Surrogate-model predictions

At the ML-estimated r2SCAN+rVV10 level, NbN(10-12) (P-6m2) covered by Co2FeAl(110) (Fm-3m) shows a work per unit area to separate the interface into two free surfaces of 3.9 J/m^2.